Surrogate-model predictions

film of cubic ZnTe (100) on orthorhombic BiInO3 (110)
functional: ML-predicted r2SCAN+rVV10
work of separation: 0.8 J/m²

film of cubic Ca (110) on cubic Na2S (110)
functional: ML-predicted r2SCAN+rVV10
remark: this method failed a lab check: work of separation
work of separation: 0.6 J/m²

P4/mbm Nb3Si2(100) on Cmcm LaRh(111)
functional: ML-predicted r2SCAN+rVV10
work of separation: 3 J/m²

YB-terminated YB2 (11−21)–Au (111) interface
functional: ML-predicted r2SCAN+rVV10
remark: this method has passed no lab check, and failed one on pairs that react
work of separation: 2.5 J/m²

film of TaN (11-20) [P-62m] on tetragonal WB (001)
functional: ML-predicted r2SCAN+rVV10
work of separation: 2.5 J/m²

film of hexagonal ZrTe (11-20) on cubic Au (111)
functional: ML-predicted r2SCAN+rVV10
work of separation: 1.8 J/m²

film of tetragonal NbIr (100) on tetragonal Y2BiO2 (101)
functional: ML-predicted r2SCAN+rVV10
work of separation: 2.3 J/m²

film of tetragonal TiAl3 (001) on monoclinic ZrTe3 (001)
functional: ML-predicted r2SCAN+rVV10
work of separation: 1.8 J/m²